Surrogate-model predictions

1. Mo3Si (100) on a δ-NbN (100) substrate: ML-predicted r2SCAN+rVV10 work of separation 3.05 J/m²
2. PrScO3 (100) on a Co3O4 (110) substrate: ML-predicted r2SCAN+rVV10 work of separation 2.84 J/m²
3. Cr2AlC (10-10) on a tetragonal GeO2 (100) substrate: ML-predicted r2SCAN+rVV10 (remark: this method failed a lab check: work of separation) work of separation 1.64 J/m²
4. WSi2 (001) on a Te2SO7 (010) substrate: ML-predicted r2SCAN+rVV10 (remark: this method failed a lab check: work of separation) work of separation 0.81 J/m²
5. Hf3Al3C5 (0001) on a NiAl (111) substrate: ML-predicted r2SCAN+rVV10 work of separation 3.28 J/m²
6. Yb (100) on an Os (10-10) substrate: ML-predicted r2SCAN+rVV10 work of separation 3.35 J/m²
7. Pt3Si (10-1) on a LiRhO2 (10-14) substrate: ML-predicted r2SCAN+rVV10 (remark: this method failed a lab check: work of separation) work of separation 2.18 J/m²
8. Pnnm RuSb2(010) on I41/amd YPO4(110): ML-predicted r2SCAN+rVV10 work of separation 0.4 J/m²
9. Fm-3m Th(100) on Pm-3m ScAl3(111): ML-predicted r2SCAN+rVV10 work of separation 2.34 J/m²
10. PrHg (110) on a Gd2BiO2 (101) substrate: ML-predicted r2SCAN+rVV10 work of separation 1.6 J/m²
11. SrCaGe (001) on a NaInSe2 (01-12) substrate: ML-predicted r2SCAN+rVV10 work of separation 1.02 J/m²
12. LiZn (111) on a cubic TaN (100) substrate: ML-predicted r2SCAN+rVV10 work of separation 1.49 J/m²
13. Li2S (110) on a LaOBr (001) substrate: ML-predicted r2SCAN+rVV10 work of separation 0.2 J/m²
14. FeAl6 (001) on a HfSe2 (0001) substrate: ML-predicted r2SCAN+rVV10 (remark: this method failed a lab check: work of separation) work of separation 0.68 J/m²
15. NbAs2 (20-1) on a Fe3C (010) substrate: ML-predicted r2SCAN+rVV10 work of separation 3.44 J/m²
16. P63/mmc Ti2GaC(0001) on Im-3m K(100): ML-predicted r2SCAN+rVV10 work of separation 0.91 J/m²
17. RuB2 (100) on a RbTbSe2 (0001) substrate: ML-predicted r2SCAN+rVV10 (remark: this method failed a lab check: work of separation) work of separation 0.51 J/m²
18. Co2MnSi (111) on a NaTmS2 (0001) substrate: ML-predicted r2SCAN+rVV10 (remark: this method failed a lab check: work of separation) work of separation 1.36 J/m²
19. RbN3 (001) on a rhombohedral GeTe (11-20) substrate: ML-predicted r2SCAN+rVV10 work of separation 0.32 J/m²
20. triclinic HfZrO4 (001) [baddeleyite (001)] on a BaGeF6 (10-10) substrate: ML-predicted r2SCAN+rVV10 work of separation 0.65 J/m²
21. Sr2Ru3O10 (10-1) on a Cr3C2 (100) substrate: ML-predicted r2SCAN+rVV10 work of separation 5.24 J/m²
22. TmOI (001) on a ZnAl2Se4 (100) substrate: ML-predicted r2SCAN+rVV10 work of separation 0.15 J/m²
23. Ca2Ta2O7 (110) on a MgSc2S4 (110) substrate: ML-predicted r2SCAN+rVV10 work of separation 0.77 J/m²
24. CaAg (111) on a Ti2GaC (0001) substrate: ML-predicted r2SCAN+rVV10 work of separation 2.31 J/m²